compound  functional  remark  Schottky barrier to the valence band [eV]
cubic rubidium germanium iodide (110) contacted by orthorhombic BaPd (010)  ML-r2SCAN+rVV10 with HSE06 band edges  this method failed a lab check  0.4
4H silicon carbide (101̄0) contacted by tetragonal dizirconium silicide (211)  ML-r2SCAN+rVV10 with HSE06 band edges  this method failed a lab check  1.6
P-3m1 PtSe2(0001) on P63/mmc Zr2N2S(10-10)  ML-r2SCAN+rVV10 with HSE06 band edges  this method failed a lab check  0.7
tetragonal zirconia (101) contacted by cubic titanium carbide (100)  ML-r2SCAN+rVV10 with HSE06 band edges  this method failed a lab check  3.4
P-6m2 WC(10-10) on I4/mmm Sr3Ti2O7(001)  ML-r2SCAN+rVV10 with HSE06 band edges  this method failed a lab check  0.9
cubic sodium bromide (100) contacted by cubic BaNbO₃ (110)  ML-r2SCAN+rVV10 with HSE06 band edges  this method failed a lab check  4.3
orthorhombic tetraindium triselenide (100) contacted by cubic TiIr₃ (110)  ML-r2SCAN+rVV10 with HSE06 band edges  this method failed a lab check  0.5
tetragonal hafnium oxide (100) contacted by orthorhombic Ru₅Si₃ (110)  ML-r2SCAN+rVV10 with HSE06 band edges  this method failed a lab check  3.8
Fm-3m Co2FeSi(100) on Fm-3m CaF2(111), fit 3  ML-r2SCAN+rVV10 with HSE06 band edges  this method failed a lab check  6.8
hexagonal molybdenum disulfide (0001) contacted by orthorhombic hafnium pentatelluride (010)  ML-r2SCAN+rVV10 with HSE06 band edges  this method failed a lab check  1.0
tetragonal NbBO₄ (110) contacted by cubic LuIr₂ (111)  ML-r2SCAN+rVV10 with HSE06 band edges  this method failed a lab check  3.8
Pmmn Cu3Al(001) on Fm-3m Cs2SnCl6(110)  ML-r2SCAN+rVV10 with HSE06 band edges  this method failed a lab check  3.6
orthorhombic zinc monoarsenide (010) contacted by cubic LaRh₂ (100)  ML-r2SCAN+rVV10 with HSE06 band edges  this method failed a lab check  0.3
Fm-3m Co2FeSi(111) on Fd-3m Ge(111), fit 3  ML-r2SCAN+rVV10 with HSE06 band edges  this method failed a lab check  0.1
cubic carbon (110) contacted by cubic SrMg (110)  ML-r2SCAN+rVV10 with HSE06 band edges  this method failed a lab check  1.2
Fm-3m NbN(100) on C2/c ZnSiO3(100)  ML-r2SCAN+rVV10 with HSE06 band edges  this method failed a lab check  4.4
trigonal zirconium diselenide (0001) contacted by hexagonal hafnium (101̄1)  ML-r2SCAN+rVV10 with HSE06 band edges  this method failed a lab check  0.7
monoclinic lead sesquioxide (101̄) contacted by cubic thorium monotelluride (110)  ML-r2SCAN+rVV10 with HSE06 band edges  this method failed a lab check  1.7
Fm-3m Cu(111) on I4/mmm Ca4As2O(001)  ML-r2SCAN+rVV10 with HSE06 band edges  this method failed a lab check  1.4
rhombohedral MgPSe₃ (0001) contacted by cubic scandium dodecaboride (100)  ML-r2SCAN+rVV10 with HSE06 band edges  this method failed a lab check  1.7
rhombohedral germanium telluride (112̄0) contacted by hexagonal strontium (101̄1), lattice match 2  ML-r2SCAN+rVV10 with HSE06 band edges  this method failed a lab check  0.3
Fm-3m TaN(100) on Pca21 Bi2MoO6(110)  ML-r2SCAN+rVV10 with HSE06 band edges  this method failed a lab check  3.0
cubic lithium telluride (111) contacted by cubic platinum (100)  ML-r2SCAN+rVV10 with HSE06 band edges  this method failed a lab check  1.7
cubic boron arsenide (110) contacted by tetragonal yttrium tetraboride (100)  ML-r2SCAN+rVV10 with HSE06 band edges  this method failed a lab check  0.5
P-6m2 TaN(10-10) on C2/c Ta2O5(110)  ML-r2SCAN+rVV10 with HSE06 band edges  this method failed a lab check  2.6
P3121 IrGe4(10-10) on Pnna BiTaO4(010)  ML-r2SCAN+rVV10 with HSE06 band edges  this method failed a lab check  2.9
hexagonal sodium phosphide (0001) contacted by cubic aluminum (100)  ML-r2SCAN+rVV10 with HSE06 band edges  this method failed a lab check  0.8
tetragonal barium peroxide (110) contacted by tetragonal indium (101)  ML-r2SCAN+rVV10 with HSE06 band edges  this method failed a lab check  2.6
trigonal platinum diselenide (0001) contacted by tetragonal molybdenum disilicide (001)  ML-r2SCAN+rVV10 with HSE06 band edges  this method failed a lab check  0.3
6H silicon carbide (101̄0) contacted by monoclinic Ta₂Se₃ (101̄)  ML-r2SCAN+rVV10 with HSE06 band edges  this method failed a lab check  1.5
monoclinic neodymium niobate (010) contacted by hexagonal zirconium (0001)  ML-r2SCAN+rVV10 with HSE06 band edges  this method failed a lab check; 4f levels left out  4.6
cubic lanthanum oxide (110) contacted by rhombohedral antimony (011̄5)  ML-r2SCAN+rVV10 with HSE06 band edges  this method failed a lab check  2.8